Machine-learning estimates, not calculations

wurtzite GaN [P6$_3$mc, no. 186], oxygen incorporated on the nitrogen sublattice next to a gallium-on-nitrogen antisite (ON–GaN); ML-predicted HSE06 (remark: shallow levels aren't counted); (5+/3+) CTL above the VBM: 0.31 eV
tetragonal SnO$_2$ [P4$_2$/mnm, no. 136], interstitial chromium diffusion, rutile, +2 charge state; surrogate r2SCAN; migration barrier: 0.82 eV
wurtzite ZnO [P6$_3$mc, no. 186], silicon incorporated on the oxygen sublattice next to sulfur incorporated on the oxygen sublattice (SiO–SO); ML-predicted HSE06; binding energy E$_b$ for ($\mathrm{S_{O}}$-$\mathrm{Si_{O}}$)[0] formed from $\mathrm{S_{O}}$[0] + $\mathrm{Si_{O}}$[0] (positive = bound): 0.32 eV
alpha-quartz SiO2 [P3221], As on Si's site next to interstitial Li; ML-HSE06; binding energy E$_b$ for neutral pair from neutral constituents (positive = bound): 4.89 eV
cubic Ge [Fd-3m, no. 227], vacancy-assisted diffusion of substitutional gallium on germanium sites, diamond-cubic, -1 charge state; ML-HSE06; migration barrier: 1 eV
4H-SiC [P63mc], C on Si's site next to Te on C's site; surrogate HSE06; binding energy E$_b$ for ($\mathrm{C_{Si}}$-$\mathrm{Te_{C}}$)[0] formed from $\mathrm{C_{Si}}$[0] + $\mathrm{Te_{C}}$[0] (positive = bound): 2.16 eV
monoclinic ZrO$_2$ [P2$_1$/c, no. 14], fluorine incorporated on the oxygen sublattice next to barium incorporated on the zirconium sublattice (FO–BaZr); ML-HSE06 (remark: shallow levels aren't counted); (+/−) CTL above the VBM: 1.44 eV
2H-MoS2 [P63/mmc], Lu on Mo's site next to interstitial N; ML-HSE06; binding energy E$_b$ for E$_F$ at midgap (positive = bound): 0.77 eV
beta-Ga2O3 [C2/m], Ca on Ga's site next to Re on Ga's site; ML-predicted HSE06; binding energy E$_b$ for E$_F$ at the CBM (positive = bound): 0.14 eV
tetragonal GeO$_2$ [P4$_2$/mnm, no. 136], interstitial antimony diffusion, rutile, +3 charge state; surrogate HSE06; migration barrier: 1.81 eV
m-HfO$_2$, cobalt at an interstitial site next to carbon incorporated on the oxygen sublattice ($\mathrm{Co_{i}}$–$\mathrm{C_{O}}$); ML-HSE06 (remark: shallow levels aren't counted); (−/2−) CTL above the VBM: 4.91 eV
hexagonal BN, hydrogen at an interstitial site next to lithium incorporated on the boron sublattice ($\mathrm{H_{i}}$–$\mathrm{Li_{B}}$); surrogate HSE06; binding energy E$_b$ for ($\mathrm{Li_{B}}$-$\mathrm{H_{i}}$)[0] formed from $\mathrm{Li_{B}}$[−] + $\mathrm{H_{i}}$[+] (positive = bound): 3.68 eV
cubic GaP [F-43m, no. 216], interstitial sulfur diffusion, zinc-blende, neutral; ML-r2SCAN; migration barrier: 1.01 eV
bixbyite In2O3 [Ia-3], Be on In's site next to Re on In's site; surrogate HSE06 (remark: shallow levels aren't counted); (3+/2+) CTL below the CBM: 0.88 eV
wurtzite AlN [P63mc], W on Al's site next to interstitial Co; estimated HSE06 (remark: shallow levels aren't counted); (5+/4+) CTL above the VBM: 0.65 eV
cubic BAs [F-43m, no. 216], vacancy-assisted diffusion of substitutional zirconium on boron sites, zinc-blende, -2 charge state; ML-estimated r2SCAN; migration barrier: 3.73 eV